Predictions of a model fitted to DFT for materials that may not exist:

With ML-r2SCAN+U+rVV10, we obtain for rhombohedral Au2HfSnO6 (space group R3, #146) a magnetization M of 0.001 Bohr magnetons per atom. With ML-r2SCAN meta-GGA, we obtain for tetragonal CaCN2 (space group I-42d, #122) a spacing of the two lowest CBs of 0.67 eV. With ML-r2SCAN+U, we obtain for orthorhombic NaMnF5 (space group Pmmn, #59) an estimated smallest direct gap of 2.47 eV. With ML-r2SCAN meta-GGA, we obtain for trigonal MgSc5Zn2In2Pt4 (space group P-3m1, #164) an ε″ (interband, 1.5 eV) of 18.6. With ML-r2SCAN+rVV10, we obtain for monoclinic ordered La3BiTe0.5Se1.5 (space group C2/m, #12) a T_lum (film thickness 10 nm) of 52.3 %. Calculations on triclinic In2RuO5(011) surface (space group P-1, #2) with ML-r2SCAN meta-GGA yield a half the trace of the surface stress tensor (tensile positive) of 0.78 N/m. With ML-r2SCAN meta-GGA, we obtain for tetragonal Sb3Ge2 (space group P43212, #96) an ε″ (interband, 2 eV) of 20.4. With ML-r2SCAN meta-GGA, we obtain for GSO (Gd2SiO5) an estimated band-gap deformation potential dE_g/d ln V of -3.00 eV. With ML-HSE06 hybrid DFT, we obtain for cubic NaRhF6 (space group Fm-3m, #225) an estimated smallest direct gap of 2.09 eV. Calculations on cubic La4CuIn12 (space group Im-3m, #229) with ML-r2SCAN meta-GGA yield a second-order elastic constant C11 of 101 GPa. Calculations on the Sc2Se3(001) (Fddd)/Se(10-10) (P3121) heterojunction with ML-r2SCAN+rVV10 with HSE06 band edges yield a conduction band discontinuity ΔEc (positive if higher in the film) of -0.01 eV. Calculations on monoclinic Y3Th2Si4 (space group C2/m, #12) with ML-r2SCAN meta-GGA yield a longitudinal wave speed cL of 4.88 km s⁻¹. With ML-r2SCAN+rVV10, we obtain for triclinic MgCd2Si3Ge6S12 (space group P-1, #2) an estimated smallest direct gap of 1.57 eV. With ML-r2SCAN with spin–orbit coupling, we obtain for triclinic Ga2WN4 (space group P1, #1) a r2SCAN Eg w/ SOC of 2.28 eV. Calculations on Pr2O2(CN2) (space group P-3m1) (at 300 K) with ML-r2SCAN meta-GGA yield a κph ∥ c of 5.8 W/(m K). Calculations on orthorhombic Na3Nb4Co5Pd3O24 (space group Ama2, #40) with ML-r2SCAN+U yield a frequency of the highest longitudinal optical (LO) mode at the Γ point of 841 1/cm. Calculations on Ta2SiTe6 (space group C2/m) with ML-r2SCAN+rVV10 yield an average interband ε₂ between 800 and 2500 nm of 14.7. With ML-r2SCAN meta-GGA, we obtain for hexagonal Sc2ZrNi6 (space group P6/mmm, #191) an average sound velocity of 2.92 km s⁻¹. With ML-r2SCAN+rVV10, we obtain for monoclinic Mg(BF4)2(010) surface (space group C2/m, #12) (from the bulk band edges) an EA of 2.07 eV. With ML-r2SCAN with spin–orbit coupling, we obtain for orthorhombic BiOF (space group Fddd, #70) a linear spin-splitting coefficient of the conduction band of 0.0000 eV Å. Calculations on hexagonal Hf4SbN2S (space group P-6m2, #187) with ML-r2SCAN meta-GGA yield an average interband ε₂ between 800 and 2500 nm of 35.3. With ML-r2SCAN+U+rVV10, we obtain for NaNiCaO4 (space group C2/m) a density of 3.53 g/cm3. With ML-r2SCAN meta-GGA, we obtain for orthorhombic Sr10ZrZn5Bi2As2 (space group Immm, #71) an energy of the lowest plasmon mode of 10.8 eV. With ML-r2SCAN+rVV10 with HSE06 band edges, we obtain for YSi2(11-20) (P6/mmm) on top of InI(010) (Cmcm) (remark: this method failed a lab check) a p-type SBH of 0.77 eV. Calculations on monoclinic C10H12CaO8 (space group C2/c, #15) with ML-r2SCAN with spin–orbit coupling yield a VB spin-splitting coefficient α of 0.0000 eV Å. With ML-r2SCAN+rVV10, we obtain for rhombohedral ZnP2Se6 (space group R3, #146) (at 300 K) a heat capacity at constant volume (Cv) of 1.51 MJ/(m³ K). With ML-r2SCAN meta-GGA, we obtain for orthorhombic Y2Ir3Ge4 (space group Cmce, #64) a hyperbolic window width of 0.000 eV. With ML-r2SCAN meta-GGA, we obtain for orthorhombic Al2TiO5 (space group Pnma, #62) (at 300 K) a κph ∥ c of 9.2 W/(m K). Calculations on orthorhombic Ba3Al2N4 (space group Pnna, #52) with ML-r2SCAN with spin–orbit coupling yield a spin-splitting energy ΔE (CB) of 0.0 meV. Calculations on monoclinic NiRh2Pd3 (space group C2/c, #15) with ML-r2SCAN meta-GGA yield an estimated SOC-corrected band gap of 0.00 eV. Calculations on tetragonal ordered Zn0.8Hg0.2S (space group I-4m2, #119) with ML-r2SCAN meta-GGA yield a largest thin-film piezoelectric coefficient e31,f of 0.324 C/m2. Calculations on monoclinic Zr2HfN2 (space group C2/m, #12) with ML-r2SCAN meta-GGA yield a B/G ratio of 1.68.